# Values estimated by a neural network for possibly hypothetical materials

ML-HSE06 hybrid DFT run on a-Ge54S36Si10 (remark: a learned potential made the glass) finished: predicted bandgap without tail states = 1.8 eV